Approximate values from a learned model for real and hypothetical materials

ML-r²SCAN+rVV10 run on H30C12SeS2O9 [P21/c] finished: hole mass = 13.5 m₀
an ML model of a dielectric-dependent hybrid with spin–orbit coupling run on YLuO3/K0.5Na0.5SbO3 on PbTiO3(001) (remark: this method failed a lab check) finished: valence band discontinuity ΔEv (positive if higher in YLuO3) = 1.02 eV
ML-HSE06 with spin–orbit coupling run on In0.5625Al0.0625Ga0.375As–AlAsP (50% P) heterointerface (substrate: In0.375Al0.625As(001)) (remark: this method failed a lab check) finished: conduction band discontinuity ΔEc (positive if higher in AlAs0.5P0.5) = 0.34 eV
ML-DFT-HSE06 run on SnY2PS5 [P1] finished: high-frequency relative permittivity = 7.58
ML-DFT-r2SCAN run on Cu2PdY3(100) surface [Cmmm] finished: work function Φ = 3.43 eV
ML-r²SCAN with HSE06 band edges run on HgF2 (mercury(II) fluoride) [P42/mnm], hydrogen interstitial (remark: further charges may be stable) finished: acceptor ionization energy (0/−1) = 2.77 eV
ML-r²SCAN+rVV10 run on La(001) bonded to YF3(111) (remark: this method failed a lab check) finished: ideal work of separation = 0.94 J/m^2
ML-DFT-r2SCAN run on AuPrO2 [R-3m] finished: hole mass = 1.23 m₀
ML-DFT-r2SCAN run on TaMoCN [Pmm2] finished: plasma energy ħω_p (r2SCAN) = 1.78 eV
ML-DFT-HSE06 run on MgCuP2O7 [P21/c] finished: high-frequency relative permittivity = 2.81
ML-r²SCAN with HSE06 band edges run on Si5O(PO4)6 (silicon oxide phosphate) [R-3], chlorine-on-oxygen substitution (remark: further charges may be stable) finished: (+1/0) donor level above the valence band = 4.81 eV
ML-r²SCAN with HSE06 band edges run on Eu in contact with AlAs(110) (remark: this method failed a lab check) finished: Schottky barrier height for electrons = 0.64 eV
ML-r²SCAN+rVV10 with HSE06 band edges run on Pnma CaZrO3(001) on I-42d CuAlSe2(110) finished: valence band discontinuity ΔEv (positive if higher in CaZrO3) = -2.86 eV
ML-HSE06 with spin–orbit coupling run on In0.3125Al0.6875As0.625P0.375–Ge heterointerface (substrate: GaAs(001)) (remark: this method failed a lab check) finished: conduction band discontinuity ΔEc (positive if higher in Ge) = -0.12 eV
ML-r²SCAN+rVV10 with HSE06 band edges run on Ru(10-11) [P63/mmc]/KBr(100) [Fm-3m] interface (remark: this method failed a lab check) finished: Schottky barrier height for electrons = 1.70 eV
ML-DFT-r2SCAN run on Na2BeO2 (sodium beryllate) [Ibam] finished: predicted band gap Eg = 4.22 eV
ML-DFT-r2SCAN run on RhK3O3 [Immm] finished: average electron effective mass = 7.3 m₀
ML-DFT-r2SCAN run on Ga2SrBa2O6 [I4/mmm] (remark: without LO-TO splitting) finished: top zone-centre optical mode = 605 cm⁻¹
ML-DFT-HSE06 run on Ti4Tl2O9 [C2/m] finished: predicted band gap Eg = 3.70 eV
ML-HSE06 with spin-orbit coupling run on PtCs2Te2 [Immm] finished: predicted band gap Eg = 1.59 eV
ML-r²SCAN with HSE06's shift run on non-crystalline Te0.7S0.22Ag0.08 (remark: a learned potential made the glass; this method failed a lab check) finished: predicted optical band gap (Tauc) = 0.44 eV
an ML model of the study of a defect (r²SCAN+rVV10, against HSE06's band edges) run on GaBe2Hg2CuTe6 [P2221], oxygen interstitial (remark: further charges may be stable) finished: ΔHf of the defect at EF = E_VBM + Eg/2 in its most favorable growth limit = 2.76 eV
ML-DFT-r2SCAN run on ZnSrSb2 [Pnma] finished: enthalpy of formation = -0.68 eV/atom
ML-r²SCAN+rVV10 run on non-crystalline Ge0.59Si0.3Te0.11 (remark: a learned potential made the glass) finished: mass density (ρ) = 4.68 g/cc
ML-DFT-r2SCAN run on MgScLa3(20-1) surface [C2/m] finished: work function Φ = 3.09 eV
ML-DFT-HSE06 run on IrMnF6(0001) surface [P-31c], from the bulk band edges finished: ionisation energy = 8.87 eV
ML-DFT-r2SCAN run on Nb2SnB2 [Pmmn], (001) surface finished: work function Φ = 4.81 eV
ML-DFT-HSE06 run on ScCe2Cs3Te6 [P-1] finished: predicted band gap Eg = 2.48 eV
ML-DFT-r2SCAN run on Mo3Ga [Pm-3n] finished: resistivity ρ at 300 K = 21.5 uOhm cm
ML-r²SCAN+U run on V4Tl3BaO12 [P-6] finished: G = 19.6 GPa
ML-DFT-r2SCAN run on Bi in W at 700 K finished: grain boundary segregation free energy = -2.32 eV
ML-r²SCAN+rVV10 run on PdPtZrLi [P63mc] finished: predicted band gap Eg = 0.00 eV